Estimates from a network trained on simulations for materials that may not exist (not simulated directly):

With an ML model of an optimally tuned hybrid with spin-orbit coupling, we obtain for KCa₂As₂O₈ [C2/c] a predicted energy band gap of 5.97 eV.

With ML-DFT-HSE06, we obtain for a (001)-oriented surface of Sr₃InAs₃ [Pnma] (from the bulk band edges) an ionisation energy of 2.83 eV.

Calculations on defect chalcopyrite ZnIn₂Te₄(100) covered by trigonal HfSe₂(0001) with ML-r2SCAN+rVV10 (remark: this method failed a lab check) yield an ideal work of separation (W_sep) of 0.13 J m-2.

Calculations on a cubic CoSi₂(111) contact on trigonal BaMg₂P₂(0001) with ML-r2SCAN+rVV10 with HSE06 band edges (remark: this method failed a lab check) yield a Schottky barrier to the conduction band of 0.37 eV.

With ML-DFT-r2SCAN, we obtain for a (100)-oriented surface of Li₃Zn₂F₇ [Cmc2₁] an ionisation energy of 7.61 eV.

With an ML model of the study of a defect (r2SCAN, against HSE06's band edges), we obtain for Mg-site Si (Si_Mg) in BaMg₂O₃ [Immm] (remark: further charges may be stable) a defect formation energy E_f (E_F at midgap, most favorable chemical potentials) of 0.01 eV.

Calculations on cubic Si(100) covered by orthorhombic YF₃(010) with ML-r2SCAN+rVV10 (remark: this method failed a lab check) yield an ideal work of separation (W_sep) of 0.47 J m-2.

Calculations on P-3m1 ZrS2(0001) on Fm-3m Li2Se(111) with ML-r2SCAN+rVV10 (remark: this method failed a lab check) yield an ideal work of separation (W_sep) of 0.30 J m-2.

Calculations on BiSbSeS₂ [Pnma] with ML-DFT-r2SCAN yield an ε_∞ (r2SCAN) of 12.5.

With ML-RPBE, we obtain for a (110)-oriented surface of Ta₆CoRu₅ [C2/m] a ΔE_H (RPBE) of -0.73 eV.

Calculations on Sr₁₅Pd₅O₂₄ [C2] with ML-DFT-HSE06 yield a predicted energy band gap of 2.78 eV.

With ML-DFT (LDA), we obtain for SrPtRh [Pnma] a ΔH_f of -0.51 eV atom⁻¹.

Calculations on a (105)-oriented surface of Mn₃Cu [Immm] with ML-DFT-r2SCAN yield an E_surf of 1.70 J m-2.

With ML-DFT-r2SCAN, we obtain for non-crystalline Si₃₁.₈Ta₆.₅O₂₅.₃N₃₆.₄ (remark: a learned potential made the glass) a DC dielectric constant of 8.8.

Calculations on Ba₂Sr₄Lu₃Zr₃H₃O₁₅ [P3m1] with ML-DFT-r2SCAN yield an effective hole mass of 3.19 m_0.

Calculations on the interface of AlAs₀.₈₇₅Sb₀.₁₂₅ with Al₀.₃₇₅Ga₀.₆₂₅As₀.₃₁₂₅P₀.₆₈₇₅, coherently strained to (001)-oriented GaAs with ML-HSE06 + SOC (remark: this method failed a lab check) yield a valence band offset ΔE_v (positive if lower in the second layer) of 0.14 eV.

With ML-PBEsol + SOC, we obtain for BaPtIn₂ [Cmcm] a ρ(300 K) of 32.0 μΩ·cm.

Calculations on Y₅ZrNbO₁₂ [I4₁22] with ML-DFT-r2SCAN yield an ε_inf of 4.14.

Calculations on Mg-site In (In_Mg) in MgZnSn₂As₄ [I4̄] with ML-DD-RSH-CAM (remark: further charges may be stable) yield an ε(+/0) − E_v of 1.09 eV.

With ML-r2SCAN+rVV10, we obtain for a neutral Fr-site vacancy (V_Fr) in Fr₂Li₂Mg₂In₂Te₇ [P6̄c2] (under francium-rich conditions) a ΔE_f of 3.49 eV.

With ML-r2SCAN+rVV10, we obtain for monolayer arsenene supported on ZrSiS an unrelaxed work of adhesion of 0.27 J m-2.

With ML-DFT-r2SCAN, we obtain for BeGeO₃ [Ibam] a predicted energy band gap of 4.29 eV.

With ML-r2SCAN+U+rVV10, we obtain for a (210)-oriented surface of Lu₂TiO₅ [Pnma] an ionisation energy of 6.56 eV.

With ML-r2SCAN+rVV10 with HSE06 band edges, we obtain for a Te-site vacancy (V_Te) in chalcopyrite AgGaTe₂ (remark: further charges may be stable) an ε(0/-) − E_v of 0.63 eV.

Calculations on HfAuAl [F-43m] with ML-DFT-HSE06 yield an ε_inf of 17.1.

With ML-DFT-r2SCAN, we obtain for a (101̄7)-oriented surface of Sc₂GaAs [R3̄m] an E_surf of 0.91 J m-2.

Calculations on ZrIr2 on Si(110) with ML-r2SCAN with HSE06 band edges (remark: this method failed a lab check) yield a Schottky barrier to the conduction band of 0.51 eV.

Calculations on LiCaAsO4 [P-421m] with ML-DFT-r2SCAN (remark: without LO-TO splitting) yield a highest phonon wavenumber at q = 0 (without LO–TO splitting) of 879 1/cm.

With ML-DD-RSH-CAM, we obtain for Zn-site Pt (Pt_Zn) in ordered Cd₀.₅Zn₀.₅Te [I4̄2d] (remark: further charges may be stable) an ε(+/0) − E_v of 0.54 eV.

Calculations on Ga-site Mg (Mg_Ga) in ordered In₀.₅Ga₀.₅P [P4̄m2] with ML-r2SCAN with HSE06 band edges (remark: further charges may be stable) yield an ε(0/-) − E_v of 0.03 eV.

With ML-DFT-r2SCAN, we obtain for amorphous Fe64K36 (remark: a learned potential made the glass; the modulus is about 15% above a fully relaxed glass's) a tensile modulus of 29.0 GPa.

Calculations on the (100) surface of IrAs [Cmc21] with ML-RPBE yield a ΔE_N (RPBE) of 1.20 eV.